Estimates for ideal, clean interfaces

Within estimated r2SCAN+rVV10, a cubic Ir(111)/rock-salt ThP(100) stack is found to have an interface separation energy of 3.6 J m⁻². Within estimated r2SCAN+rVV10, Y(0001) on Sr-ended SrVO3(001) (cubic perovskite structure) (remark: this method has passed no lab check, and failed one on pairs that react) is found to have a work of interfacial separation per unit area of 1.36 J m⁻². Within estimated r2SCAN+rVV10, a cubic HoTl(111)/L12 VRh3(111) stack is found to have an interface separation energy of 3.43 J m⁻². Within estimated r2SCAN+rVV10, a tetragonal CaO2(001)/monoclinic BiScO3(010) stack is found to have an interface separation energy of 0.63 J m⁻². Within estimated r2SCAN+rVV10, I4/mcm Co2B(110) on Fm-3m Cs2SnCl6(111) (remark: this method failed a lab check: work of separation) is found to have an interface separation energy of 1.51 J m⁻². Within estimated r2SCAN+rVV10, Pmc21 AlGaN2(010) [wurtzite (10-10)] on Cmcm CaPtO3(010) is found to have an interface separation energy of 1.21 J m⁻². a cubic LaMg(110)/tetragonal Sr3Ti2O7(001) stack was studied in estimated r2SCAN+rVV10 (remark: this method failed a lab check: work of separation), where its interface separation energy equals 1.08 J m⁻². a cubic SrZrO3(110)/hexagonal ZnO(11-20) stack was studied in estimated r2SCAN+rVV10, where its interface separation energy equals 1.65 J m⁻². Within estimated r2SCAN+rVV10, a La(111) coating on HfGeO4(001) (scheelite structure) (remark: this method failed a lab check: a work of adhesion's change between two substrates) is found to have a work of interfacial separation per unit area of 2.97 J m⁻². Within estimated r2SCAN+rVV10, a zircon-type HfSiO4(101)/cubic K2O(110) stack is found to have an interface separation energy of 2.47 J m⁻². a monoclinic Sr2Ru3O10(10-1)/fcc Pt(110) stack was studied in estimated r2SCAN+rVV10, where its interface separation energy equals 2.44 J m⁻². Pmmn RuB2(100) on P213 PtAl(110) was studied in estimated r2SCAN+rVV10, where its interface separation energy equals 3.35 J m⁻². a cubic YPt3(110)/fcc Ni(111) stack was studied in estimated r2SCAN+rVV10, where its interface separation energy equals 3.94 J m⁻². a tetragonal Hf3Ge2(100)/cubic RbF(100) stack was studied in estimated r2SCAN+rVV10 (remark: this method failed a lab check: work of separation), where its interface separation energy equals 0.93 J m⁻². a hexagonal MoC(10-10)/hexagonal NbB2(10-11) stack was studied in estimated r2SCAN+rVV10, where its interface separation energy equals 3.89 J m⁻². a hexagonal YB2(11-20)/monoclinic Bi2In4S9(001) stack was studied in estimated r2SCAN+rVV10 (remark: this method failed a lab check: work of separation), where its interface separation energy equals 2.48 J m⁻².